Task: estimate the ML-hybrid DFT (HSE06) result for a Sr-on-Rb substitution (SrRb) in HeRb₆Pt₃ in C2/c, monoclinic (remark: further charges may be stable).
Answer: (0/-) acceptor level above the valence band 1.69 eV

Task: estimate the ML-r2SCAN with HSE06 band edges result for S vacancy in CaGaSF in P4/nmm (remark: further charges may be stable).
Answer: (0/-) acceptor level above the valence band 1.32 eV

Q: What does ML-DD-RSH-CAM give for a Li-on-Mg substitution (LiMg) in Mg₂Al₂Se₅ in P3̄m1, trigonal (remark: further charges may be stable)?
A: The (0/-) acceptor level above the valence band is 0.61 eV.

Task: estimate the ML-r2SCAN with HSE06 band edges result for an Au-on-La substitution (AuLa) in LaY₇O₁₂ in C2/c, monoclinic (remark: further charges may be stable).
Answer: (0/-) acceptor level above the valence band 2.55 eV

Task: estimate the ML-hybrid DFT (HSE06) result for an Au-on-S antisite defect (AuS) in AuAlS₂ in I4̄2d, tetragonal (remark: further charges may be stable).
Answer: (0/-) acceptor level above the valence band 1.45 eV

Task: estimate the ML-r2SCAN+rVV10 with HSE06 band edges result for Sb on Te's site in AuAlTe2 in Ibam (remark: further charges may be stable).
Answer: (0/-) acceptor level above the valence band 0.26 eV

Q: What does ML-hybrid DFT (HSE06) give for a Sn-on-P antisite defect (SnP) in BeSnP₂ in I4̄2d, tetragonal (remark: further charges may be stable)?
A: The (0/-) acceptor level above the valence band is 0.89 eV.

Q: What does ML-r2SCAN with HSE06 band edges give for a Te-on-O substitution (TeO) in SrZn₂(AsO₄)₂ in P2₁/c, monoclinic (remark: further charges may be stable)?
A: The (0/-) acceptor level above the valence band is 4.53 eV.

Q: What does ML-r2SCAN+rVV10 with HSE06 band edges give for a P-on-Se substitution (PSe) in KAuSe in Cmcm, orthorhombic (remark: further charges may be stable)?
A: The (0/-) acceptor level above the valence band is 1.47 eV.

Q: What does ML-hybrid DFT (HSE06) give for a Cl-on-Se substitution (ClSe) in SiIrSe in P2₁, monoclinic (remark: further charges may be stable)?
A: The (0/-) acceptor level above the valence band is 1.16 eV.

Q: What does ML-r2SCAN with HSE06 band edges give for a Sb-on-Hf substitution (SbHf) in ordered Hf₀.₇₅Zr₀.₂₅O₂ in P1, triclinic (remark: further charges may be stable)?
A: The (0/-) acceptor level above the valence band is 3.24 eV.

Task: estimate the ML-hybrid DFT (HSE06) result for Mg on Lu's site in LaLuO3 in Pnma (remark: further charges may be stable).
Answer: (0/-) acceptor level above the valence band 0.49 eV

Q: What does ML-r2SCAN+rVV10 with HSE06 band edges give for a N-on-S substitution (NS) in HfP₂S₆ in Fdd2, orthorhombic (remark: further charges may be stable)?
A: The (0/-) acceptor level above the valence band is 0.93 eV.

Task: estimate the ML-r2SCAN with HSE06 band edges result for V on Ca's site in BaCa(CO3)2 in P21/m (remark: further charges may be stable).
Answer: (0/-) acceptor level above the valence band 5.46 eV

Q: What does ML-hybrid DFT (HSE06) give for a N-on-O substitution (NO) in K₅LaMo₄O₁₆ in C2/c, monoclinic (remark: further charges may be stable)?
A: The (0/-) acceptor level above the valence band is 2.35 eV.

Q: What does ML-r2SCAN with HSE06 band edges give for Hg vacancy in Hg2S2O7 in P2 (remark: further charges may be stable)?
A: The (0/-) acceptor level above the valence band is 1.26 eV.

Q: What does ML-r2SCAN+rVV10 with HSE06 band edges give for a Cu-on-Ga substitution (CuGa) in gallium antimonide in P6₃mc, hexagonal (remark: further charges may be stable)?
A: The (0/-) acceptor level above the valence band is 0.00 eV.

Q: What does ML-r2SCAN with HSE06 band edges give for a missing S atom (VS) in K₃Be₃Al₁₅HgS₂₈ in P1, triclinic (remark: further charges may be stable)?
A: The (0/-) acceptor level above the valence band is 3.13 eV.

Q: What does ML-r2SCAN with HSE06 band edges give for a La-on-F substitution (LaF) in Pb₂SnF₈ in C2/m, monoclinic (remark: further charges may be stable)?
A: The (0/-) acceptor level above the valence band is 3.98 eV.

Task: estimate the ML-DD-RSH-CAM result for Au on Gd's site in GdAuO3 in Pnma (remark: further charges may be stable).
Answer: (0/-) acceptor level above the valence band 2.05 eV

Q: What does ML-r2SCAN+rVV10 with HSE06 band edges give for a Co-on-Ca substitution (CoCa) in calcium selenide in Fm3̄m, cubic (remark: further charges may be stable)?
A: The (0/-) acceptor level above the valence band is 1.97 eV.

Task: estimate the ML-r2SCAN with HSE06 band edges result for a missing Ge atom (VGe) in LiGeBO₃ in Cc, monoclinic (remark: further charges may be stable).
Answer: (0/-) acceptor level above the valence band 1.25 eV

Q: What does ML-hybrid DFT (HSE06) give for an As-on-B substitution (AsB) in KZn₂(BO₃)Cl₂ in R32, rhombohedral (remark: further charges may be stable)?
A: The (0/-) acceptor level above the valence band is 4.59 eV.

Task: estimate the ML-hybrid DFT (HSE06) result for a Mg-on-Si substitution (MgSi) in silicon nitride in P6₃/m, hexagonal (remark: further charges may be stable).
Answer: (0/-) acceptor level above the valence band 0.62 eV

Task: estimate the ML-r2SCAN with HSE06 band edges result for an Al-on-Zr substitution (AlZr) in CaBi₂ZrO₆ in R3, rhombohedral (remark: further charges may be stable).
Answer: (0/-) acceptor level above the valence band 1.05 eV

Task: estimate the ML-hybrid DFT (HSE06) result for an Al-on-Ca antisite defect (AlCa) in Ca₂AlAgWSe₂ in P1, triclinic (remark: further charges may be stable).
Answer: (0/-) acceptor level above the valence band 0.59 eV

Q: What does ML-r2SCAN with HSE06 band edges give for a missing O atom (VO) in lanthanum oxide in C2/m, monoclinic (remark: further charges may be stable)?
A: The (0/-) acceptor level above the valence band is 4.69 eV.

Q: What does ML-DD-RSH-CAM give for a missing Te atom (VTe) in Ag₂MgSiSe₂Te₂ in C2, monoclinic (remark: further charges may be stable)?
A: The (0/-) acceptor level above the valence band is 1.49 eV.

Task: estimate the ML-r2SCAN with HSE06 band edges result for a C-on-Sb substitution (CSb) in Y₃Cu₃Sb₄ in I4̄3d, cubic (remark: further charges may be stable).
Answer: (0/-) acceptor level above the valence band 0.06 eV

Task: estimate the ML-hybrid DFT (HSE06) result for a substitutional O impurity (OTe) in tellurium in P3₁21, trigonal (remark: further charges may be stable).
Answer: (0/-) acceptor level above the valence band 0.40 eV

Task: estimate the ML-hybrid DFT (HSE06) result for a Li-on-Zn substitution (LiZn) in Zn₂Ge₂AsP₃ in C2, monoclinic (remark: further charges may be stable).
Answer: (0/-) acceptor level above the valence band 0.02 eV

Q: What does ML-DD-RSH-CAM give for interstitial H in Sr3Zr2O6 in Cmc21 (remark: further charges may be stable)?
A: The (0/-) acceptor level above the valence band is 1.12 eV.